Properties predicted by machine learning (not calculations).

According to ML-r2SCAN+rVV10, amorphous Si51Ta33Ga16 oxide (remark: a learned potential made the glass) has a Young's modulus (Y) of 67 GPa.